Li2CO3 in C2/c, (100) surface; ML-r2SCAN meta-GGA; ionisation energy 6.1 eV
Ba2Sb2O5 in P21/m, (100) surface; ML-r2SCAN meta-GGA; ionisation energy 5.3 eV
CsTiSeS2 in P-1, (11-1) surface; ML-r2SCAN meta-GGA; ionisation energy 4.6 eV
Bi1 Cs2 Nd1 Se4(111) slab in P2/m, No. 10; ML-r2SCAN+rVV10 (remark: 4f levels left out); ionisation energy 4.5 eV
Sn4S5 in C2/m, (100) surface; ML-r2SCAN meta-GGA; ionisation energy 5.1 eV
B2 Mo1 O6(021) slab in Cm, No. 8; ML-r2SCAN meta-GGA; ionisation energy 8.5 eV
Ga10 O20 Pd1 Sr3(001) slab in C2/m, No. 12; ML-r2SCAN meta-GGA; ionisation energy 5.6 eV
Al2 Ni2 S1 Se4(101̄1) slab in P3̄m1, No. 164; ML-r2SCAN+rVV10; ionisation energy 5.5 eV
Y2Mo3O12 in Pbcn, (100) surface; ML-r2SCAN meta-GGA; ionisation energy 8.2 eV
Al1 Ge1 Li1 Se4(110) slab in I4̄, No. 82; ML-r2SCAN+rVV10; ionisation energy 6.1 eV
YPaGe2O8 in I-4m2, (101) surface; ML-r2SCAN meta-GGA; ionisation energy 6.0 eV
Ge1 Se1 Te1(101̄) slab in P1, No. 1; ML-r2SCAN+rVV10; ionisation energy 5.3 eV
K3 Nb2 O8 Sc1(011̄2) slab in P3̄m1, No. 164; ML-r2SCAN+rVV10; ionisation energy 5.9 eV
Mg2MnZnIn4Se8 in Cmc21, (110) surface; ML-r2SCAN+rVV10; ionisation energy 5.3 eV
As3 P12 Se3 Si3 Sn2(001) slab in I4̄m2, No. 119; ML-r2SCAN+rVV10; ionisation energy 5.0 eV
CdSc2O4 in Pnma, (111) surface; ML-r2SCAN meta-GGA; ionisation energy 6.0 eV
Li₂Se (dilithium selenide) in Fm3̄m, No. 225, (100) surface plane; ML-r2SCAN meta-GGA; ionisation energy 4.8 eV
Cl10 H12 N3 Nb3(101̄1) slab in R3̄m, No. 166; ML-r2SCAN meta-GGA; ionisation energy 4.5 eV
Ba1 Bi1 Cs1(110) slab in Pccm, No. 49; ML-r2SCAN meta-GGA; ionisation energy 2.3 eV
RbK2InSb2 in Ibam, (010) surface; ML-r2SCAN+D4; ionisation energy 2.5 eV
Cu₃TaSe₄ (copper tantalum selenide) in P4̄3m, No. 215, (100) surface plane; ML-r2SCAN meta-GGA; ionisation energy 4.6 eV
Ga2PdO4 in Cmce, (311) surface; ML-r2SCAN meta-GGA; ionisation energy 5.8 eV
Bi1 K1 P2 S6(001) slab in P2₁, No. 4; ML-r2SCAN+rVV10; ionisation energy 5.4 eV
As1 Ba4 Se4 Y1(150) slab in Immm, No. 71; ML-r2SCAN+rVV10; ionisation energy 3.5 eV
C2 O7 S1(103̄) slab in P2₁, No. 4; ML-r2SCAN+rVV10; ionisation energy 8.8 eV
Al6 Ca3 Ra3 Sb10(101̄) slab in P1̄, No. 2; ML-r2SCAN+rVV10; ionisation energy 3.9 eV
Al1 Br1 I6 O1 Zn1(001) slab in C2/m, No. 12; ML-r2SCAN+rVV10; ionisation energy 6.3 eV
Al1 Ga1 P2(112) slab in P4̄m2, No. 115; ML-r2SCAN meta-GGA; ionisation energy 5.8 eV
Ag2 Be1 Se4 Sn1(100) slab in Pc, No. 7; ML-r2SCAN meta-GGA; ionisation energy 5.8 eV
Ho1 O6 Ru1 Sr2(012) slab in P2₁/c, No. 14; ML-r2SCAN+rVV10 (remark: 4f levels left out); ionisation energy 5.1 eV
Ba2 Cu6 O13(100) slab in C2/m, No. 12; ML-r2SCAN meta-GGA; ionisation energy 5.4 eV
Bi2 Pb1 S4(303̄2) slab in P6̄, No. 174; ML-r2SCAN+rVV10; ionisation energy 5.3 eV